Task: estimate the ML-r2SCAN+rVV10 result for Ti$_{13.7}$Zr$_{10}$Hf$_{9.7}$O$_{66.7}$ glass (remark: a learned potential made the glass).
Answer: elastic modulus (E) 135 GPa

Task: estimate the ML-r2SCAN+rVV10 result for amorphous Zr52Hf35La13 oxide (remark: a learned potential made the glass).
Answer: elastic modulus (E) 131 GPa